Properties predicted by machine learning for real and hypothetical materials.

Within ML-DFT-r2SCAN, MgY2F8 in Fmm2 is found to have a phonon contribution to the static permittivity of 6.
Au2 P4 Sr1 in Fddd was studied in ML-DFT-r2SCAN, where its phonon contribution to the static permittivity equals 8.
Be1 Hf2 N4 Po1 Sn1 in P-1 was studied in ML-DFT-r2SCAN, where its phonon contribution to the static permittivity equals 12.
Within ML-r²SCAN+U and HSE06, Fe3 H6 O14 Pb1 S1 Sb1 in R3m is found to have a phonon contribution to the static permittivity of 16.
Co1 Mo1 O6 Ti1 in P4₂nm was studied in ML-r²SCAN+U and HSE06, where its phonon contribution to the static permittivity equals 76.
Within ML-DFT-r2SCAN, CrPO3 in R3m is found to have a phonon contribution to the static permittivity of 3.0.
O5 Pb1 Pt1 Sc2 in P4/mbm was studied in ML-DFT-r2SCAN, where its phonon contribution to the static permittivity equals 28.
α-GaGeTe was studied in ML-r²SCAN and r²SCAN+rVV10, where its phonon contribution to the static permittivity equals 1.4.
Within ML-r²SCAN and r²SCAN+rVV10, Ca6 Cd2 Sn1 Te9 in Fmm2 is found to have a phonon contribution to the static permittivity of 16.
B4 K1 O10 Tl3 Zn2 in P-1 was studied in ML-DFT-r2SCAN, where its phonon contribution to the static permittivity equals 7.
Sr2YAlO5 in Ima2 was studied in ML-DFT-r2SCAN, where its phonon contribution to the static permittivity equals 13.
Ag1 O4 Sr1 V1 in Pnma was studied in ML-DFT-r2SCAN, where its phonon contribution to the static permittivity equals 8.
Ag4 Cd1 F18 Sn3 in I23 was studied in ML-DFT-r2SCAN, where its phonon contribution to the static permittivity equals 5.
Al1 F5 Mg1 in P2₁/c was studied in ML-DFT-r2SCAN, where its phonon contribution to the static permittivity equals 3.3.
Within ML-DFT-r2SCAN, La1 N3 W1 in C2/c is found to have a phonon contribution to the static permittivity of 10.
Ca6 N2 Te3 in I4/mmm was studied in ML-DFT-r2SCAN, where its phonon contribution to the static permittivity equals 10.
Within ML-r²SCAN and r²SCAN+rVV10, Bi1 Br1 S1 in Pnma is found to have a phonon contribution to the static permittivity of 29.
BaMgCr2O8 in R-3 was studied in ML-r²SCAN+U and HSE06, where its phonon contribution to the static permittivity equals 6.
Within ML-DFT-r2SCAN, Br2 O2 Sc1 V1 in Pmm2 is found to have a phonon contribution to the static permittivity of 6.
Rb12 Se1 Te7 Tl4 in Cm was studied in ML-r²SCAN+rVV10 and PBEsol+U, where its phonon contribution to the static permittivity equals 4.2.
Within ML-DFT-r2SCAN, Cr1 Cu1 P2 Se6 in C2 is found to have a phonon contribution to the static permittivity of 3.5.
Within ML-r²SCAN and PBEsol+U, Cr1 N1 Te1 in P2₁3 is found to have a phonon contribution to the static permittivity of 1.6.
Ag2 As2 Cs3 K1 in P-1 was studied in ML-r²SCAN and r²SCAN+rVV10, where its phonon contribution to the static permittivity equals 5.